## F2 O6 S2 Zn1 in P-3
ML-r²SCAN + spin-orbit coupling results
spin-splitting parameter α of the conduction band: 0.0000 eV Å

## C13H14Cl2N2Np in P21/m
ML-r²SCAN + spin-orbit coupling results
spin-splitting parameter α of the conduction band: 0.0000 eV Å

## Ba(NH3)2Se2 in P-1
ML-r²SCAN + spin-orbit coupling results
spin-splitting parameter α of the conduction band: 0.0000 eV Å

## Br3 Cd2 Cl1 Hg2 Sb1 in C2/m
ML-r²SCAN + spin-orbit coupling results
spin-splitting parameter α of the conduction band: 0.0000 eV Å

## Na3Y3TeS8 in R-3m
ML-r²SCAN + spin-orbit coupling results
spin-splitting parameter α of the conduction band: 0.0000 eV Å

## Au1 Se13 Tl3 in P2/c
ML-r²SCAN + spin-orbit coupling results
spin-splitting parameter α of the conduction band: 0.0000 eV Å

## strontium orthostannate (Sr2SnO4) in P-1
ML-r²SCAN + spin-orbit coupling results
spin-splitting parameter α of the conduction band: 0.0000 eV Å

## C7H6ClNO4S in P-1
ML-r²SCAN + spin-orbit coupling results
spin-splitting parameter α of the conduction band: 0.0000 eV Å

## RbNaGeSeS2 in C2/m
ML-r²SCAN + spin-orbit coupling results
spin-splitting parameter α of the conduction band: 0.0000 eV Å

## Mo2 O13 Sb2 Te2 in P-1
ML-r²SCAN + spin-orbit coupling results
spin-splitting parameter α of the conduction band: 0.0000 eV Å

## C6H10AuBr in P41
ML-r²SCAN + spin-orbit coupling results
spin-splitting parameter α of the conduction band: 0.1644 eV Å

## RbBi(MoO4)2 in R-3
ML-r²SCAN + spin-orbit coupling results
spin-splitting parameter α of the conduction band: 0.0000 eV Å

## Hf1 O8 W2 in C2/m
ML-r²SCAN + spin-orbit coupling results
spin-splitting parameter α of the conduction band: 0.0000 eV Å

## Cu4 In1 P8 in I41/a
ML-r²SCAN + spin-orbit coupling results
spin-splitting parameter α of the conduction band: 0.0000 eV Å

## Ga1 O4 Ta1 in I41/amd
ML-r²SCAN + spin-orbit coupling results
spin-splitting parameter α of the conduction band: 0.0000 eV Å

## Sb1 Sc1 Zn1 in F-43m
ML-r²SCAN + spin-orbit coupling results
spin-splitting parameter α of the conduction band: 0.1551 eV Å

## Ba1 S6 Ta2 in C2/m
ML-r²SCAN + spin-orbit coupling results
spin-splitting parameter α of the conduction band: 0.0000 eV Å

## Br2 Cl1 K3 in P-3m1
ML-r²SCAN + spin-orbit coupling results
spin-splitting parameter α of the conduction band: 0.0000 eV Å

## KTmPo2 in R-3m
ML-r²SCAN + spin-orbit coupling results
spin-splitting parameter α of the conduction band: 0.0000 eV Å

## Ca1 Co2 O12 Sr6 Zn1 in R-3m
ML-r²SCAN + spin-orbit coupling results
spin-splitting parameter α of the conduction band: 0.0000 eV Å

## Cs2SrZn2S4 in R3
ML-r²SCAN + spin-orbit coupling results
spin-splitting parameter α of the conduction band: 0.0634 eV Å

## C9H10Br3ClO in P-1
ML-r²SCAN + spin-orbit coupling results
spin-splitting parameter α of the conduction band: 0.0000 eV Å

## Al2 Mg1 Se4 in P-3m1
ML-r²SCAN + spin-orbit coupling results
spin-splitting parameter α of the conduction band: 0.0000 eV Å

## Ag2 Ba1 F8 Zr1 in Pmmm
ML-r²SCAN + spin-orbit coupling results
spin-splitting parameter α of the conduction band: 0.0000 eV Å